Task: estimate the ML-DFT-HSE06 result for Fr2Pb(NH2)6 [P-3].
Answer: predicted band gap 2.95 eV